Output of a DFT surrogate for possibly hypothetical materials:

- interface of In0.625Ga0.375As0.5625Sb0.4375 with In0.75Al0.25As0.4375P0.5625, coherently strained to (001)-oriented GaSb: ML-HSE06 + spin-orbit coupling (remark: this method failed a lab check) VBO (In0.625Ga0.375As0.5625Sb0.4375 − In0.75Al0.25As0.4375P0.5625) 0.48 eV